| Formula | Space group | Functional | Rms Fermi velocity [×10⁵ m/s] |
|---|---|---|---|
| ScMgPdSn | F-43m, no. 216 | ML-r2SCAN meta-GGA | 7.38 |